Rough figures, taken from calculations and perturbed at random

With approximate HSE06, we obtain for a complex of substitutional Zn on the Al sublattice and a Zn atom occupying an Al site in sapphire (Al2O3) a neutral-state association energy of 0.57 eV. With approximate HSE06, we obtain for a complex of an Al_Zn substitution and tin replacing a gallium atom in crystalline InGaZnO4, with Ga and Zn ordered in rows an energy released by the reaction Al_Zn(+1) + Sn_Ga(+1) → Al_Zn–Sn_Ga(+2) of -0.28 eV.